Machine-learning estimates, not calculations

## YPt3(110) on top of RaF2(111)
ML-predicted r2SCAN+rVV10 results
remark: this method failed a lab check: work of separation
ideal work of separation (W_sep): 1.69 J/m^2

## PrCd(111) on top of K(110)
ML-predicted r2SCAN+rVV10 results
ideal work of separation (W_sep): 0.74 J/m^2

## NbGe2(10-10) on top of In(001)
ML-predicted r2SCAN+rVV10 results
ideal work of separation (W_sep): 1.81 J/m^2

## Ta2Si(112) on top of Ga(100)
ML-predicted r2SCAN+rVV10 results
ideal work of separation (W_sep): 3.12 J/m^2

## Bi(01-12) on top of BaNiO3(10-10)
ML-predicted r2SCAN+rVV10 results
remark: this method failed a lab check: work of separation
ideal work of separation (W_sep): 0.39 J/m^2

## Ba3MgNb2O9(01-11) on top of TlCl(110)
ML-predicted r2SCAN+rVV10 results
ideal work of separation (W_sep): 0.68 J/m^2

## PdCu3(110) on top of WO3(001)
ML-predicted r2SCAN+rVV10 results
remark: this method failed a lab check: work of separation
ideal work of separation (W_sep): 1.1 J/m^2

## B6P(10-11) on top of cubic CdS(110)
ML-predicted r2SCAN+rVV10 results
ideal work of separation (W_sep): 1.82 J/m^2

## TiB(101) on top of VN(100)
ML-predicted r2SCAN+rVV10 results
ideal work of separation (W_sep): 3.82 J/m^2

## P63/mmc Ti3Al(10-10) on Pnnm CaBr2(100)
ML-predicted r2SCAN+rVV10 results
remark: this method failed a lab check: work of separation
ideal work of separation (W_sep): 0.82 J/m^2

## Pnma TiSi(110) on Pbam Y4C5(010)
ML-predicted r2SCAN+rVV10 results
ideal work of separation (W_sep): 2.74 J/m^2

## KLaO2(0001) on top of CaZn2As2(0001)
ML-predicted r2SCAN+rVV10 results
ideal work of separation (W_sep): 0.36 J/m^2

## Sn(100) in contact with rock salt-structured CaO(110)
ML-predicted r2SCAN+rVV10 results
remark: this method failed a lab check: a work of adhesion's change between two substrates
separation work: 1.13 J/m^2

## La(001) in contact with Si-terminated X1 oxyorthosilicate-structured La2SiO5(010)
ML-predicted r2SCAN+rVV10 results
remark: this method failed a lab check: a work of adhesion's change between two substrates
separation work: 1.16 J/m^2

## Tm(10-11) on top of Os(10-11)
ML-predicted r2SCAN+rVV10 results
ideal work of separation (W_sep): 4.56 J/m^2

## P4/mmm PdHg(110) on Pm-3m NdZn(111)
ML-predicted r2SCAN+rVV10 results
ideal work of separation (W_sep): 2.55 J/m^2

## La2O2Se(0001) on top of MgAl2Se4(0001)
ML-predicted r2SCAN+rVV10 results
ideal work of separation (W_sep): 0.42 J/m^2

## hexagonal C(0001) on top of TbAsO4(100)
ML-predicted r2SCAN+rVV10 results
remark: this method failed a lab check: work of separation
ideal work of separation (W_sep): 0.32 J/m^2

## P-3m1 Ba5Nb4O15(0001) on Fd-3m Mg2GeO4(111)
ML-predicted r2SCAN+rVV10 results
ideal work of separation (W_sep): 1.96 J/m^2

## Rh(111) in contact with wurtzite-structured BeO(10−10)
ML-predicted r2SCAN+rVV10 results
remark: this method failed a lab check: a work of adhesion's change between two substrates
separation work: 0.95 J/m^2

## Y2BiO2(001) on top of CoAl2O4(110)
ML-predicted r2SCAN+rVV10 results
remark: this method failed a lab check: work of separation
ideal work of separation (W_sep): 2.31 J/m^2

## CrSBr(001) on top of Cu3TaTe4(110)
ML-predicted r2SCAN+rVV10 results
ideal work of separation (W_sep): 0.22 J/m^2

## Si2N2O(110) on top of Sr3BiN(110)
ML-predicted r2SCAN+rVV10 results
ideal work of separation (W_sep): 1.78 J/m^2

## HfW2(111) on top of PtF4(010)
ML-predicted r2SCAN+rVV10 results
remark: this method failed a lab check: work of separation
ideal work of separation (W_sep): 7.88 J/m^2

## TaSb2(10-1) on top of Ta3AlC2(0001)
ML-predicted r2SCAN+rVV10 results
ideal work of separation (W_sep): 2.46 J/m^2

## Pt2Si(101) on top of WP2(010)
ML-predicted r2SCAN+rVV10 results
ideal work of separation (W_sep): 1.83 J/m^2

## ZrW2(100) on top of Bi2Ru2O7(111)
ML-predicted r2SCAN+rVV10 results
ideal work of separation (W_sep): 4.42 J/m^2

## TiSi2(001) [Cmcm] on top of Mg(0001)
ML-predicted r2SCAN+rVV10 results
ideal work of separation (W_sep): 1.79 J/m^2

## SnS2(0001) on top of AgGaS2(110)
ML-predicted r2SCAN+rVV10 results
ideal work of separation (W_sep): 0.2 J/m^2

## HoHg(111) on top of Nb4AlC3(0001)
ML-predicted r2SCAN+rVV10 results
ideal work of separation (W_sep): 3.16 J/m^2

## Pb(100) on top of Ti2Se(100)
ML-predicted r2SCAN+rVV10 results
ideal work of separation (W_sep): 1.94 J/m^2

## Sn(100) on top of CaCN2(01-12)
ML-predicted r2SCAN+rVV10 results
remark: this method failed a lab check: work of separation
ideal work of separation (W_sep): 0.44 J/m^2